ML-DFT (r2SCAN) predicts that KYMg4O4Te2 (P-3m1, trigonal) (temperature: 300) has a directionally averaged lattice thermal conductivity κ_l at room temperature for a monoisotopic composition (Peierls–Boltzmann equation, r2SCAN) of 7.6 W m⁻¹ K⁻¹.
ML-DFT (r2SCAN) predicts that Tl2Hf3OF12 (R-3m, rhombohedral) (temperature: 300 K) has a phonon thermal conductivity of the isotopically pure crystal of 0.94 W m⁻¹ K⁻¹.
ML-DFT (r2SCAN) gives KC3ON4H (P21/c, monoclinic) a directionally averaged lattice thermal conductivity κ_l at room temperature for a monoisotopic composition (Peierls–Boltzmann equation, r2SCAN) of 1.17 W m⁻¹ K⁻¹.
ML-r²SCAN+rVV10 predicts that K2ZnTe2 (P42/mcm) (at 300 K) has a phonon thermal conductivity of the isotopically pure crystal of 1.33 W m⁻¹ K⁻¹.